Learned estimates of DFT results for possibly hypothetical materials (not first-principles results).

1. CsNb$_4$Br$_{11}$ [Pmma, no. 51], $\mathrm{Se_{Br}}$: ML-r2SCAN+rVV10 with HSE06 band edges (remark: further charges may be stable) transition level above valence band (0/-1) 0.88 eV